Machine-learning estimates, not calculations

R-3c Al2O3(0001) on P4/nmm CaHI(001) was studied in ML-r²SCAN+rVV10, where its work of separation W_sep equals 0.32 J/m2.